Neural-network predictions (not simulated directly).

When P63/mmc Mg(0001) on Fm-3m PbPo(100) is calculated with ML-r²SCAN+rVV10 with HSE06 band edges (remark: this method failed a lab check), the electron barrier is -0.39 eV.
When a ScAl3 (100)/hexagonal Si3N4 (10-10) Schottky contact, lattice match 2 is calculated with ML-r²SCAN+rVV10 with HSE06 band edges (remark: this method failed a lab check), the electron barrier is 3.21 eV.
When P213 CoSi(110) on R-3m NaErS2(10-14) is calculated with ML-r²SCAN+rVV10 with HSE06 band edges (remark: this method failed a lab check; 4f levels left out), the electron barrier is 1.13 eV.
We ran ML-r²SCAN+rVV10 with HSE06 band edges on a Ti3Al (10-10)/K2O (110) Schottky contact (remark: this method failed a lab check) and found that its electron barrier is 0.29 eV.
We ran ML-r²SCAN+rVV10 with HSE06 band edges on a Ni3Sn4 (100)/BaGeO3 (001) Schottky contact (remark: this method failed a lab check) and found that its electron barrier is 1.08 eV.
When Fm-3m YB12(111) on F-43m GaP(111)B is calculated with ML-r²SCAN+rVV10 with HSE06 band edges (remark: this method failed a lab check), the electron barrier is 1.29 eV.
When a NbGe2 (10-10)/NaYS2 (0001) Schottky contact is calculated with ML-r²SCAN+rVV10 with HSE06 band edges (remark: this method failed a lab check), the electron barrier is 0.67 eV.
When a Ti3InN (100)/As2Te3 (100) Schottky contact is calculated with ML-r²SCAN+rVV10 with HSE06 band edges (remark: this method failed a lab check), the electron barrier is 0.28 eV.
When a HfSiS (001)/Ba3As14 (001) Schottky contact is calculated with ML-r²SCAN+rVV10 with HSE06 band edges (remark: this method failed a lab check), the electron barrier is 0.61 eV.
We ran ML-r²SCAN+rVV10 with HSE06 band edges on P63/mmc TaS2(0001) on P21/c SrBiO3(010) (remark: this method failed a lab check) and found that its electron barrier is 0.42 eV.
When a Zr3AlN (021)/Ba4As2O (001) Schottky contact is calculated with ML-r²SCAN+rVV10 with HSE06 band edges (remark: this method failed a lab check), the electron barrier is -0.08 eV.
We ran ML-r²SCAN+rVV10 with HSE06 band edges on an YCu5 (11-21)/ZnGa2O4 (111) Schottky contact (remark: this method failed a lab check) and found that its electron barrier is 0.15 eV.